Sc$_{4}$SiO$_{2}$N [No. 139]
functional: ML-r2SCAN
elastic constant (C11): 300 GPa

K$_{2}$MgHfS$_{4}$ [No. 10]
functional: ML-r2SCAN shifted to the HSE06 gap
efficiency of an ideal solar cell 0.5 μm thick by direct absorption: 11 %

Cu$_{2}$TeO$_{2}$(PO$_{4}$)$_{2}$ [No. 12]
functional: ML-r2SCAN and HSE06
total infrared intensity: 12407 km/mol

Sc$_{8}$P$_{4}$Se$_{3}$ [No. 12]
functional: ML-r2SCAN
daylight through a 10 nm film: 53 %

CsNaK$_{4}$P$_{2}$ [No. 166]
functional: ML-LAK
volume: 34 Å³/atom

K$_{2}$TiGe$_{3}$O$_{9}$ [No. 176]
functional: ML-r2SCAN
gap slope with pressure: 42 meV/GPa

NaBiW$_{2}$O$_{8}$ (sodium bismuth double tungstate) [No. 82]
functional: ML-r2SCAN
mean longitudinal polar phonon: 45 meV

TaNbSr [P4/nmm]
functional: ML-r2SCAN
volume: 28 Å³/atom

Cr$_{2}$IrAl$_{2}$W$_{2}$ [No. 65]
functional: ML-r2SCAN
unscreened plasma energy of free electrons: 3.2 eV

SrNiF$_{4}$ [No. 88]
functional: ML-r2SCAN
hole mass (in the ab plane): 21 m_e

I4/mmm TiAl3(112) on Pnma BiCuS2(100)
functional: ML-r2SCAN+rVV10 with HSE06 band edges
remark: this method failed a lab check
hole barrier: 0.9 eV

Li2AgSiO4 [I-42m]
functional: ML-r2SCAN + spin-orbit coupling
valence spin splitting: 17.7 meV

Mg$_{2}$O(OH)$_{2}$ [No. 164]
functional: ML-r2SCAN + spin-orbit coupling
conduction spin splitting: 0 meV

Ca$_{2}$Pt$_{3}$O$_{8}$ [No. 166]
functional: ML-r2SCANh
estimated least direct gap: 2.7 eV

Mg4Al4V3PO16 [Imma]
functional: ML-r2SCAN+U
distance to the next conduction band of its spin: 0.0 eV

CaLa$_{2}$HfO$_{6}$ [No. 146]
functional: ML-r2SCAN shifted to the HSE06 gap
Abbe number: 41

PdS$_{2}$ (palladium disulfide) [No. 15], (110) facet, from the bulk band edges
functional: ML-r2SCAN
electron affinity: 5.1 eV

Ca$_{5}$ScInSiAg [No. 187]
functional: ML-r2SCAN
reflectance (dip in reflectance): 44 %

Sr$_{2}$Pd$_{3}$In$_{5}$ [No. 72]
functional: ML-r2SCAN
rms Fermi velocity: 5.1 ×10⁵ m/s

Ni$_{2}$GeSb [No. 187]
functional: ML-r2SCAN
interband ε2 (5 eV): 10

LiMgAs [No. 129]
functional: ML-r2SCAN
estimated least direct gap: 2.1 eV

Cs2TeI4 [I4/mmm]
functional: ML-r2SCAN+rVV10 shifted to the HSE06 gap
efficiency of an ideal solar cell 0.5 μm thick by direct absorption: 6 %

NaLiNiS2 [C2/m]
functional: ML-r2SCAN + spin-orbit coupling
conduction spin splitting: 0 meV

Y$_{2}$Rh$_{3}$CuSi$_{4}$ [No. 115]
functional: ML-r2SCAN
unscreened plasma energy of free electrons: 4.5 eV

Sr$_{2}$Pt$_{3}$AgCa$_{4}$ [No. 115]
functional: ML-r2SCAN
lowest plasmon: 8 eV

C14H14FeN10 [P21/c]
functional: ML-r2SCAN
mean field temperature: 30 K

BaScF5 [C2/c], at 300 K
functional: ML-r2SCAN+U
frequency below which heat is carried (50%): 57 cm-1

Mg$_{2}$ZnCoO$_{4}$ [No. 121]
functional: ML-r2SCAN+U shifted to the HSE06 gap
refractive index at 589 nm (across c): 1.9

BaAgGe$_{2}$H$_{6}$ [No. 15]
functional: ML-r2SCAN
elastic constant (C44): 14 GPa

ThTeSe [No. 44]
functional: ML-r2SCAN+rVV10
vibrational free energy (100 K): 12 meV/atom

Zr$_{4}$Co$_{3}$Zn [No. 25]
functional: ML-r2SCAN
Young's modulus: 98 GPa

Ba10MnV5Pt12 [P4/mmm]
functional: ML-r2SCAN
volume: 26 Å³/atom